Estimates, from a fitted model

For each compound: ML-estimated Young's modulus [GPa]; ML-estimated formation enthalpy [eV atom⁻¹]; ML-estimated bulk modulus [gigapascals]; ML-estimated melting point T_m [K]; ML-estimated shear modulus [GPa]
Fe2.51Ge1.49N0.95 [I4/mcm, tetragonal] 189 -0.14 168 1164 72
ZnSiSb2 83 -0.06 59 944 33
Ru0.372As0.558O2 [P6/mmm, hexagonal] 122 -1.28 88 1165 47
HSi2 56 0.02 31.2 804 23
Ti0.44Nb0.024Ta0.456V0.08C 513 -0.85 285 3173 220
Nb5ZrC6 480 -0.78 280 3514 200
Ta0.49Fe0.51 262 -0.14 246 2037 100
CrS3 90 -0.63 48.6 1117 37